Neither calculated nor measured, every value below is a machine-learned model's estimate of what the named method would find. Some random noise has been added.

The work of separation that ML-predicted r2SCAN+rVV10 assigns to a film of In(101) on Nb-terminated NbB₂(0001) with titanium at 0.38 monolayer coverage at the interface (remark: this method has passed no lab check, and failed one on pairs that react) is about 3.7 J/m^2.
The ML-predicted r2SCAN+rVV10 functional places the relaxed work of separation (cost per unit area of detaching the film, with the impurity on the more favourable face) for an interface holding 12.5 atoms of silicon per square nanometre between Au(111) and Pt-terminated PtCoO₂(0001) (remark: this method has passed no lab check, and failed one on pairs that react) at 2.0 J/m^2.
Going by ML-predicted r2SCAN, the impurity-modified work of separation for Ru(0001) deposited over fluorine at 2/3 monolayer coverage on YF₃(001) (remark: not checked against measurements) should be about 0.4 J/m^2.
Our ML-predicted r2SCAN estimate of the relaxed interfacial work of separation for an interface holding an amount of carbon equivalent to 1.17 ML between Sn(100) and LaOBr(001) (remark: not checked against measurements) is 0.0 J/m^2.
If you need the separation energy per unit area (after relaxation, impurity kept on the side that minimizes the energy) for Cu(001) on ScB₂(101̄1) with magnesium at an areal density of 4.8 nm^-2 trapped beneath the film (remark: this method has passed no lab check, and failed one on pairs that react), ML-predicted r2SCAN+rVV10 gives 3.0 J/m^2.
Applied to a layer of Cu(111) on a substrate of LaScO₃(100) with carbon at a coverage of 0.62 ML sandwiched between them (remark: this method failed a lab check: a work of adhesion's change between two substrates), ML-predicted r2SCAN+rVV10 gives the relaxed work of separation (impurity left on the energetically preferred surface) as 1.1 J/m^2.
For the relaxed work of separation for the Sb(0001)/Pd₂Si(112̄1) interface after the addition of oxygen at an areal density of 3.8 nm^-2 (remark: this method has passed no lab check, and failed one on pairs that react), the ML-predicted r2SCAN+rVV10 value is 0.76 J/m^2.
Checked the ML-predicted r2SCAN work of separation for Sn(100) deposited over chlorine at 10.5 atoms per nm² on PtSi(111) (remark: not checked against measurements) and got about 0.2 J/m^2.
The work of separation (relaxed, with the impurity staying on whichever surface gives the lower energy) that ML-predicted r2SCAN assigns to the Cu(111)/Li₂SiO₃(100) interface after the addition of 1/3 ML of carbon (remark: not checked against measurements) is about 0.2 J/m^2.
Turning to Au(001) on WO₃(001) with aluminum at a dose of 9.2e14 cm^-2 between them (remark: not checked against measurements), the ML-predicted r2SCAN separation energy per unit area (after relaxation, impurity kept on the side that minimizes the energy) amounts to about 1.0 J/m^2.
The work of separation (relaxed separated slabs minus the joined interface, per unit area, with the impurity on its preferred side) for the Bi(0001)/Pd₂Si(0001) interface after the addition of boron at a dose of 1.2e15 cm^-2 (remark: this method has passed no lab check, and failed one on pairs that react), according to ML-predicted r2SCAN+rVV10, is 0.62 J/m^2.
In the case of TiAl(101) in contact with CaZrO₃(001) across an interface containing 3.3 atoms/nm² of fluorine (remark: this method failed a lab check: a work of adhesion's change between two substrates), the relaxed separation work (lower of the values for leaving the impurity on the film or on the substrate) from ML-predicted r2SCAN+rVV10 is about 1.7 J/m^2.
The ML-predicted r2SCAN+rVV10 value of the relaxed work of separation (cost per unit area of detaching the film, with the impurity on the more favourable face) for Nb(110) on GaN(101̄0) with chromium at a coverage of 1/4 ML trapped beneath the film (remark: this method failed its lab check) is 2.9 J/m^2.
For Mo(110) on LaScO₃(001) with 0.15 ML of titanium where the two meet (remark: not checked against measurements), the relaxed work of separation (impurity left on the energetically preferred surface) expected from ML-predicted r2SCAN is 1.23 J/m^2.
The value we adopt for the ML-predicted r2SCAN separation energy per unit area (after relaxation, impurity kept on the side that minimizes the energy) of Ru(0001) in contact with La₂SiO₅(1̄01) across an interface containing chlorine at 1/3 monolayer coverage (remark: not checked against measurements) is 0.21 J/m^2.
ML-predicted r2SCAN+rVV10 relaxed work of separation (cost per unit area of detaching the film, with the impurity on the more favourable face) for the K(110)-on-Ta₂C(011̄1) interface carrying oxygen at an areal density of 11.5 nm^-2 (remark: this method has passed no lab check, and failed one on pairs that react): about 1.71 J/m^2.
